Machine-learning estimates, not calculations

Formula, Functional, Remark, Work of separation (WoS) [J/m2]
film of MoSi2(110) (I4/mmm) on ZrTe5(010) (Cmcm), surrogate r2SCAN+rVV10, -, 0.9
film of TmIn3(100) (Pm-3m) on Hf2S(10-12) (P63/mmc), surrogate r2SCAN+rVV10, -, 2.9
film of Ta5B6(010) (Cmmm) on ScRh3(110) (Pm-3m), surrogate r2SCAN+rVV10, -, 5.7
Fm-3m Co2FeSi(110) on Cmm2 V2MoO8(010), surrogate r2SCAN+rVV10, this method failed a lab check: work of separation, 2.5
film of BiSe2(100) (C2/m) on CdSe(110) (F-43m), surrogate r2SCAN+rVV10, -, 0.8
film of Al(100) (Fm-3m) on ThTe(111) (Pm-3m), surrogate r2SCAN+rVV10, -, 2
Pm-3m HoTl(111) on P63/mmc MoTe2(0001), surrogate r2SCAN+rVV10, this method failed a lab check: work of separation, 1
film of Pt2Ge3(100) (Pnma) on Nb4N5(100) (I4/m), surrogate r2SCAN+rVV10, -, 2.1